## gallium(III) sulfide (Cc, no. 9), P at the S position
ML-HSE results
remark: further charges may be stable
transition level above valence band (0/-1): 0.82 eV

## GaAs/Si0.96875Ge0.03125 on Si(001)
ML-HSE06+SOC results
remark: this method failed a lab check
hole barrier from the first layer into the second: 0.50 eV

## Ba3Be8BNO12 (P-1)
ML-r²SCAN results
electronic permittivity by r2SCAN: 3.18

## (11-20) La2RhSi surface (R3m, no. 160)
ML-r²SCAN results
surface energy: 0.87 J/m²

## amorphous Ge62Zr22Bi16 oxide
ML-r²SCAN with HSE06's shift results
remark: a learned potential made the glass; this method failed a lab check
predicted Tauc gap: 4.66 eV

## GeHo2I2 (R-3m, no. 166)
ML-HSE06+D3 results
remark: 4f levels left out
predicted band gap: 0.45 eV

## CaPtO3(010) deposited on ZrSe2(0001)
ML-r²SCAN+rVV10 with HSE06 band edges results
valence offset (film less substrate): -0.46 eV

## Cu3Au(111) on Ti2N(110) (anti-rutile structure)
ML-r²SCAN+rVV10 results
remark: this method failed a lab check
work of separation: 3.07 J/m²

## a-Ge38Te35As15In12
ML-r²SCAN+rVV10 results
remark: a learned potential made the glass
density: 5.56 g/cm³

## ZnxCd1−xS (x = 0.1875)/GaAs heterojunction on a (001) GaAs substrate
ML-HSE06+SOC results
remark: this method failed a lab check
electron barrier from the first layer into the second: 0.47 eV

## amorphous La0.7Ga0.3O1.5 on Si3Ge
ML-r²SCAN with hybrid band edges results
remark: a learned potential made the glass; this method failed a lab check
electron barrier: 1.86 eV

## PbClF(001) deposited on TaRuSb(110)
ML-r²SCAN+rVV10 with HSE06 band edges results
valence offset (film less substrate): -3.21 eV

## AgInSe4Zn2 (I-42m, no. 121), Sr at the Ag position
ML-r²SCAN+rVV10 with HSE06 band edges results
remark: further charges may be stable
transition level above valence band (+1/0): 1.50 eV

## Cr3Zr gate electrode on a-Al2O3, interfacial oxygen 7 nm⁻²
ML-r²SCAN results
remark: a learned potential made the glass; this method failed a lab check
effective work function: 4.15 eV

## (10-14) Ba4O19Sb4Ta2 surface (R-3, no. 148), from the bulk band edges
ML-HSE results
ionization potential: 7.24 eV

## a-Al0.9Zr0.1O1.55/ML MoS2 stack
ML-r²SCAN with hybrid band edges results
remark: a learned potential made the glass; this method failed a lab check
electron barrier: 2.35 eV